{"formula": "monoclinic Ag2PoO2", "sg": "#15", "case": "evaluated at temperature T = 300 K", "xc": "ML-DFT-r2SCAN", "monoisotopic lattice thermal conductivity [W/(m K)]": 1.36}
{"formula": "Sr0.5Pb0.5SnO3–KTa0.25Sb0.75O3 heterointerface (substrate: LaAl0.75Lu0.25O3(001))", "xc": "an ML model of a dielectric-dependent hybrid with spin–orbit coupling", "remark": "this method failed a lab check", "barrier height for electrons going from the first layer to the second layer [eV]": -1.09}
{"formula": "hafnium oxide with a crystalline ZrWC2 metal gate", "xc": "ML-DFT-r2SCAN", "remark": "a learned potential made the glass", "unrelaxed work of adhesion [J m⁻²]": 1.85}
{"formula": "TlIn6Al8IrO24", "sg": "P2/m", "case": "Al and In on each other's sites, charge: 0", "xc": "ML-DFT-r2SCAN", "close anti-site pair energy [eV]": 0.51}
{"formula": "Au2Ga contact to gallium nitride (10-10)", "xc": "ML-r2SCAN with HSE06 band edges", "remark": "this method failed a lab check", "E_c − E_F at the interface [eV]": 1.01}
{"formula": "monoclinic CuFrCl3", "sg": "#15", "xc": "ML-r2SCAN+rVV10", "electron effective mass m* [m₀]": 13.0}
{"formula": "AgSbS3", "sg": "Pnma", "xc": "ML-DFT-r2SCAN", "effective hole mass [m₀]": 1.06}
{"formula": "Ba2CaH6", "sg": "C2/c", "xc": "ML-DFT-HSE06", "high-frequency dielectric constant": 3.84}
{"formula": "trigonal ScNb6N2 (2-1-12) surface", "sg": "#149", "xc": "ML-DFT-PBEsol", "WF [eV]": 3.54}
{"formula": "Bi3SeO2", "sg": "P-3m1", "case": "(0001) surface", "xc": "ML-r2SCAN+rVV10", "surface energy per unit area [J m⁻²]": 0.20}
{"formula": "β-Al0.75In0.5Ga0.75O3–β-(Al0.125Ga0.875)2O3 heterointerface (substrate: β-Al1.25In0.5Ga0.25O3(001))", "xc": "an ML model of a dielectric-dependent hybrid with spin–orbit coupling", "remark": "this method failed a lab check", "barrier height for holes going from the first layer to the second layer [eV]": 0.05}
{"formula": "glassy SiTiAlOxNy (Si:Ti:Al = 55:37:8, O:N = 79:21)", "xc": "ML-DFT-HSE06", "remark": "a learned potential made the glass", "estimated E_g including tail states [eV]": 3.21}
{"formula": "tetragonal AlInCu2Te4", "sg": "#82", "case": "nickel substitutional on copper (NiCu)", "xc": "an ML model of the study of a defect (r2SCAN+rVV10, against HSE06's band edges)", "remark": "further charges may be stable", "E_form (mid-gap Fermi level, growth conditions favoring the defect) [eV]": 0.68}
{"formula": "orthorhombic YNi2GePAu2", "sg": "#51", "xc": "ML-DFT-HSE06", "estimated energy gap [eV]": 0.00}
{"formula": "NdAuAl", "sg": "Pnma", "xc": "ML-DFT-r2SCAN", "formation enthalpy [eV atom⁻¹]": -0.81}
{"formula": "orthorhombic Ca8As2S5", "sg": "#36", "xc": "ML-DFT-r2SCAN", "bulk modulus [GPa]": 49.5}
{"formula": "alumina with a crystalline W3Ta metal gate", "xc": "ML-DFT-r2SCAN", "remark": "a learned potential made the glass", "unrelaxed work of adhesion [J m⁻²]": 2.79}
{"formula": "bilayer Na2MgSe2O6(H2O)2", "xc": "ML-r2SCAN+rVV10", "remark": "this method failed a lab check", "energy per unit area required to separate the layers [J m⁻²]": 0.363}
{"formula": "triclinic W4V2O17", "sg": "#1", "xc": "ML-DFT-r2SCAN", "ion-clamped dielectric constant (r²SCAN)": 5.46}
{"formula": "tetragonal ZnLa2BaO5", "sg": "#140", "case": "chlorine substitutional on oxygen (ClO)", "xc": "ML-r2SCAN with HSE06 band edges", "remark": "further charges may be stable", "donor level (+1/0) above E_v [eV]": 4.53}
{"formula": "hexagonal BiAg4Ni6Sc18As2Se8", "sg": "#189", "xc": "ML-r2SCAN+rVV10, quasi-harmonic to first order", "r²SCAN orientation-averaged coefficient of linear thermal expansion at room temperature [×10⁻⁶ K⁻¹]": 12.5}
{"formula": "Cr3GeN", "sg": "P-421m", "case": "Cr and Ge on each other's sites, charge: 0", "xc": "ML-DFT-r2SCAN", "close anti-site pair energy [eV]": 3.04}
{"formula": "monoclinic ThNaRb2Se4", "sg": "#10", "xc": "ML-r2SCAN+rVV10", "effective hole mass [m₀]": 1.71}
{"formula": "InGaP (62.5% In)–silicon heterointerface (substrate: Ge(110))", "xc": "ML-HSE06 with spin–orbit coupling", "remark": "this method failed a lab check", "barrier height for holes going from the first layer to the second layer [eV]": -0.25}